Properties predicted by machine learning (not calculations)

Fm-3m BaSe(100) on Pnnm In4Te3(010) was studied in ML-r2SCAN+rVV10 with HSE06 band edges, where its Ec(BaSe) - Ec(In4Te3) equals 0.90 eV.

Within ML-r2SCAN+rVV10 with HSE06 band edges, tetragonal TlSe(110) on tetragonal BaTe3(101) is found to have an Ec(TlSe) - Ec(BaTe3) of -0.27 eV.

cubic PbTe(100) on hexagonal MoTe2(0001) was studied in ML-r2SCAN+rVV10 with HSE06 band edges, where its Ec(PbTe) - Ec(MoTe2) equals -0.36 eV.

Fm-3m RbBr(110) on F-43m BN(110) was studied in ML-r2SCAN+rVV10 with HSE06 band edges, where its Ec(RbBr) - Ec(BN) equals -0.05 eV.

tetragonal InGaSb2(112) [zincblende (110)] on tetragonal CdZnTe2(100) [zincblende (110)] was studied in ML-r2SCAN+rVV10 with HSE06 band edges, where its Ec(InGaSb2) - Ec(CdZnTe2) equals -0.67 eV.

B1 LiF(100) on NiAl3(110) [Imma], lattice match 2 was studied in ML-r2SCAN+rVV10 with HSE06 band edges, where its Ec(LiF) - Ec(NiAl3) equals 4.15 eV.

Within ML-r2SCAN+rVV10 with HSE06 band edges, tetragonal BiOF(001) on cubic GaP(110) is found to have an Ec(BiOF) - Ec(GaP) of -1.11 eV.

cubic CaO(100) on cubic BaSnO3(100), lattice match 2 was studied in ML-r2SCAN+rVV10 with HSE06 band edges, where its Ec(CaO) - Ec(BaSnO3) equals 3.14 eV.

orthorhombic RbO(001) on orthorhombic ScAlO3(001), lattice match 2 was studied in ML-r2SCAN+rVV10 with HSE06 band edges, where its Ec(RbO) - Ec(ScAlO3) equals 1.85 eV.

orthorhombic Ag3PS4(010) on rhombohedral Bi2Te2Se(0001) was studied in ML-r2SCAN+rVV10 with HSE06 band edges, where its Ec(Ag3PS4) - Ec(Bi2Te2Se) equals 1.52 eV.

Within ML-r2SCAN+rVV10 with HSE06 band edges, cuprite Cu2O(111) on cubic GaAs(111)A, lattice match 2 is found to have an Ec(Cu2O) - Ec(GaAs) of 0.15 eV.

Within ML-r2SCAN+rVV10 with HSE06 band edges, monoclinic HfO2(11-1) on α-CaF2(110) is found to have an Ec(HfO2) - Ec(CaF2) of -1.03 eV.

Within ML-r2SCAN+rVV10 with HSE06 band edges, rhombohedral NaErS2(10-14) on monoclinic Ba2TiO4(10-1) (remark: 4f levels left out) is found to have an Ec(NaErS2) - Ec(Ba2TiO4) of -0.95 eV.

Within ML-r2SCAN+rVV10 with HSE06 band edges, hexagonal BeO(0001)A on stannite-type Ag2ZnSnS4(001) is found to have an Ec(BeO) - Ec(Ag2ZnSnS4) of 5.72 eV.

Within ML-r2SCAN+rVV10 with HSE06 band edges, wurtzite-stannite Cu2HgSiSe4(010) on tetragonal Ca3BN3(110) is found to have an Ec(Cu2HgSiSe4) - Ec(Ca3BN3) of -1.20 eV.

tetragonal ThOS(001) on orthorhombic PdP2O6(010) was studied in ML-r2SCAN+rVV10 with HSE06 band edges, where its Ec(ThOS) - Ec(PdP2O6) equals -0.58 eV.

cubic Na2S(110) on orthorhombic Sr3GeO(010) was studied in ML-r2SCAN+rVV10 with HSE06 band edges, where its Ec(Na2S) - Ec(Sr3GeO) equals -0.53 eV.

Within ML-r2SCAN+rVV10 with HSE06 band edges, cubic Rb2TeCl6(100) on hexagonal InGaO3(0001) is found to have an Ec(Rb2TeCl6) - Ec(InGaO3) of 0.89 eV.

Within ML-r2SCAN+rVV10 with HSE06 band edges, rhombohedral Ba2PCl(0001) on orthorhombic Mg2SiO4(100) is found to have an Ec(Ba2PCl) - Ec(Mg2SiO4) of -1.77 eV.

hexagonal GaN(10-10) on tetragonal Bi2O2Se(112), lattice match 2 was studied in ML-r2SCAN+rVV10 with HSE06 band edges, where its Ec(GaN) - Ec(Bi2O2Se) equals 1.67 eV.

R-3 MgPSe3(0001) on Pnma GeSe(100) was studied in ML-r2SCAN+rVV10 with HSE06 band edges, where its Ec(MgPSe3) - Ec(GeSe) equals -0.07 eV.

Within ML-r2SCAN+rVV10 with HSE06 band edges, Fm-3m ZrO2(111) on R-3 Y6WO12(10-11) is found to have an Ec(ZrO2) - Ec(Y6WO12) of 0.70 eV.

Within ML-r2SCAN+rVV10 with HSE06 band edges, I41/amd TiO2(101) on Fm-3m NiF2(111) is found to have an Ec(TiO2) - Ec(NiF2) of -2.22 eV.

cubic InAs(110) on layered hexagonal MgMoN2(10-12) was studied in ML-r2SCAN+rVV10 with HSE06 band edges, where its Ec(InAs) - Ec(MgMoN2) equals -1.74 eV.

matlockite-type PbBrF(001) on cubic BaF2(110) was studied in ML-r2SCAN+rVV10 with HSE06 band edges, where its Ec(PbBrF) - Ec(BaF2) equals -4.60 eV.

Within ML-r2SCAN+rVV10 with HSE06 band edges, hexagonal PbI2(0001) [4H polytype] on cubic ZnS(111)B, lattice match 3 is found to have an Ec(PbI2) - Ec(ZnS) of -2.25 eV.

Within ML-r2SCAN+rVV10 with HSE06 band edges, cubic ZnAl2O4(100) on tetragonal Bi2O2Se(103) is found to have an Ec(ZnAl2O4) - Ec(Bi2O2Se) of 2.83 eV.

Within ML-r2SCAN+rVV10 with HSE06 band edges, cubic MgAl2O4(100) on monoclinic SrAl4O7(100) is found to have an Ec(MgAl2O4) - Ec(SrAl4O7) of 0.89 eV.

Within ML-r2SCAN+rVV10 with HSE06 band edges, I-42d CuGaSe2(110) on Pmn21 Cu2ZnSiS4(010) is found to have an Ec(CuGaSe2) - Ec(Cu2ZnSiS4) of -0.90 eV.

tetragonal Ba2ZrO4(001) on orthorhombic AlGaN2(100) [wurtzite (11-20)] was studied in ML-r2SCAN+rVV10 with HSE06 band edges, where its Ec(Ba2ZrO4) - Ec(AlGaN2) equals -1.24 eV.

PbFCl-type NdSF(001) on trigonal GaPO4(0001), lattice match 2 was studied in ML-r2SCAN+rVV10 with HSE06 band edges (remark: 4f levels left out), where its Ec(NdSF) - Ec(GaPO4) equals -2.69 eV.

Fm-3m CaTe(100) on C2/c GdNbO4(110) was studied in ML-r2SCAN+rVV10 with HSE06 band edges (remark: 4f levels left out), where its Ec(CaTe) - Ec(GdNbO4) equals 0.04 eV.